A fitted model's guesses for real and hypothetical materials.

ML-HSE06 predicts that Na<sub>2</sub>O [Pnma, orthorhombic] has a predicted band-gap energy of 3.52 eV.
ML-r2SCAN+rVV10 gives ML BiOCl on a Mo(111) electrode a W<sub>ad</sub> (unrelaxed) of 0.76 J/m2.
ML-r2SCAN with HSE06's shift predicts that amorphous Si<sub>0.74</sub>B<sub>0.26</sub>O<sub>0.77</sub>N<sub>0.74</sub> (remark: a learned potential made the glass; this method failed a lab check) has a predicted Tauc optical gap of 5.07 eV.
ML-r2SCAN+rVV10 with HSE06 band edges predicts that a film of Ti<sub>3</sub>Al(10-10) on YCuO<sub>2</sub>(11-22) (remark: this method failed a lab check) has an electron barrier height of 1.44 eV.
ML-PBEsol predicts that Sr<sub>4</sub>Ga<sub>2</sub>Ag<sub>9</sub>P<sub>2</sub>Pd<sub>3</sub> (11-20) [R3m, rhombohedral] has an electron work function of 3.59 eV.
ML-r²SCAN gives Ag and Sn on each other's sites in SnAgZr2F11 [I41/a] (charge: 0) a formation energy of a close antisite pair of 0.47 eV.
ML-r²SCAN gives a Vac<sub>Ba</sub><sup>×</sup> center in BaCaSc<sub>2</sub>Co<sub>2</sub>O<sub>8</sub> [Pnma, orthorhombic] (in the barium-rich limit) a formation energy E<sub>f</sub> of 8.17 eV.
ML-r2SCAN+rVV10 gives AgIn<sub>5</sub>Se<sub>8</sub>(001) covered by PbTi<sub>3</sub>O<sub>7</sub>(100) (remark: this method failed a lab check) a W<sub>sep</sub> of 0.46 J/m2.